Machine-learning estimates for materials that may not exist.

Calculations on a (111) slab of RbKV2O6 (C2/c) with ML-r²SCAN+rVV10 yield an ionisation energy of 6.6 eV. With ML-r²SCAN with HSE06's shift, we obtain for amorphous 60Nb2O5·40PbO (remark: a learned potential made the glass; this method failed a lab check) a predicted Tauc band gap of 4.0 eV. With ML-r²SCAN+rVV10 with HSE06 band edges, we obtain for the Dy(10-10)/monoclinic Al2O3(100) interface (remark: this method failed a lab check; 4f levels left out) an n-type barrier height of 1.2 eV. Calculations on RhGa on Si(001), with segregated Mo with ML-r²SCAN with HSE06 band edges (remark: this method failed a lab check) yield an n-type barrier height of 0.6 eV. Calculations on a Ge_Tl center in Tl2GeSe3 (P-1) with ML-HSE06 hybrid DFT (remark: further charges may be stable) yield an ε(0/-1) − E_v of 1.1 eV. Calculations on a Ga_Ge center in TiGeO4 (Cmmm) (in the growth environment that most promotes this defect) with ML-r²SCAN with HSE06 band edges (remark: further charges may be stable) yield a ΔH_f (E_F = E_VBM + E_g/2) of 0.6 eV. Calculations on a V_Ag center in Ag5Y2Si4O13F (P2_1/m) with ML-r²SCAN with HSE06 band edges (remark: further charges may be stable) yield an ε(0/-1) − E_v of 1.1 eV. With ML-r²SCAN+rVV10, we obtain for KIn3S5 (R32) a ΔE_f of -0.9 eV/atom. Calculations on the InGaAs2(001)/YNi3 interface with ML-r2SCAN meta-GGA yield an interface energy per unit area of -0.4 J/m^2. With ML-r²SCAN+U, with HSE06's ε∞, we obtain for AsTiO4 (C2/m) a static dielectric constant ε_0 of 20. Calculations on Ca4MgNi (F-43m) with ML-r2SCAN meta-GGA yield a Drude plasma frequency of 2.4 eV. With ML-r²SCAN+rVV10, we obtain for Ag2ZnPbSeS3 (Cm) a bulk modulus K of 59 GPa. Calculations on amorphous sodium silicon boron oxynitride (Si/(Na+Si+B) = 0.31, B/(Na+Si+B) = 0.21, N/(N+O) = 0.38) with ML-r2SCAN meta-GGA (remark: a learned potential made the glass) yield a dielectric constant κ (static) of 6.8. Calculations on ScTaO4 (P2_1/c) (at a temperature of 300 K) with ML-r²SCAN+U yield a κ_L (isotopically pure) of 9 W/m·K. Calculations on a β-Al1.5In0.25Ga0.25O3/β-Al0.25In0.25Ga1.5O3 heterostructure, pseudomorphic on β-Ga2O3(−201) with an ML model of a dielectric-dependent hybrid with spin–orbit coupling (remark: this method failed a lab check) yield a band offset CBM(β-Al0.25In0.25Ga1.5O3) − CBM(β-Al1.5In0.25Ga0.25O3) of -0.9 eV. Calculations on a (10-12) slab of In3TeSe2 (P-3m1) with ML-r²SCAN+rVV10 yield a specific surface energy of 0.4 J/m^2. Calculations on monolayer α-In2Se3 (tetrahedral In down) on Ir(100) with ML-r²SCAN+rVV10 with HSE06 band edges (remark: this method failed a lab check) yield an n-type barrier height of 0.1 eV. With ML-r²SCAN+U, we obtain for Ba2UVFe3O10 (C2/c) an average electron effective mass of 8 m0. Calculations on amorphous SiO2/HfO2 with an oxide layer of 75% Ba and 25% Hg with ML-r2SCAN meta-GGA (remark: a learned potential made the glass; this method failed a lab check; the HfO2 is largely crystalline) yield a gate threshold voltage shift of -1.32 V. With ML-r²SCAN with HSE06 band edges, we obtain for a Co_Sr center in SrSiO3 (Pm-3m) (remark: further charges may be stable) an ε(+1/0) − E_v of 1.0 eV. With ML-HSE06 with spin–orbit coupling, we obtain for an InGaAs (12.5% In)/In0.0625Al0.875Ga0.0625P heterostructure, pseudomorphic on GaAs(001) (remark: this method failed a lab check) a band offset CBM(In0.0625Al0.875Ga0.0625P) − CBM(In0.125Ga0.875As) of -0.1 eV. With ML-r²SCAN+rVV10 with HSE06 band edges, we obtain for Ru(0001) on NaTaO3(120) (orthorhombic perovskite structure) an n-type barrier height of 0.5 eV. With ML-HSE06 hybrid DFT, we obtain for amorphous silicon magnesium oxynitride (Mg/(Si+Mg) = 0.4, N/(N+O) = 0.34) (remark: a learned potential made the glass) a predicted energy gap including band tails of 4.2 eV. Calculations on amorphous As19Se66Te15 with ML-r²SCAN+rVV10 (remark: a learned potential made the glass) yield a tensile modulus of 15 GPa. With an ML model of the study of a defect (r²SCAN, against HSE06's band edges, with one trapped carrier's self-interaction removed), we obtain for Ni on Se's site in Sn2(SeO3)2(SeO4) (C2/c) (remark: further charges may be stable) a ΔE_f of the defect at midgap under optimal growth conditions for its formation of 2.7 eV. With ML-r2SCAN meta-GGA, we obtain for NiPSe (Pbcn) a static dielectric constant ε_0 of 15. Calculations on the Pt(111)/MgTe(10-10) interface with ML-r²SCAN+rVV10 with HSE06 band edges (remark: this method failed a lab check) yield an n-type barrier height of 1.8 eV. With ML-r2SCAN meta-GGA, we obtain for PdCu6Au (P-6m2) a Drude plasma frequency of 6.5 eV. Calculations on Ca3MgCuO5 (Pnnm) with ML-r²SCAN+U, with HSE06's ε∞ yield a static dielectric constant ε_0 of 14. With ML-r2SCAN meta-GGA, we obtain for a (110) slab of PdPtZn2 (Fm-3m) a work function Φ of 4.9 eV. Calculations on HfMoO5 (Pbcn) with ML-DD-r²SCANH with spin-orbit coupling yield a predicted E_g of 5.4 eV. Calculations on K2BaSiTe4 (I-42m) with ML-r²SCAN+rVV10 yield an average electron effective mass of 0.4 m0.